Estimated by a model fitted to DFT

surrogate r²SCAN+rVV10 run on film of tetragonal TiAl(110) on oP10-CrB4(101) finished: ideal work of separation (W_sep) = 4.3 J m-2
surrogate r²SCAN+rVV10 run on film of fcc Ag(110) on PbFCl-type NdSF(001) (remark: this method failed a lab check: work of separation) finished: ideal work of separation (W_sep) = 1 J m-2
surrogate r²SCAN+rVV10 run on film of fcc Pb(111) on orthorhombic Cu3Ge(100) finished: ideal work of separation (W_sep) = 1.6 J m-2
surrogate r²SCAN+rVV10 run on film of Pu2C3-type Y2C3(110) on skutterudite IrAs3(110) (remark: this method failed a lab check: work of separation) finished: ideal work of separation (W_sep) = 3.1 J m-2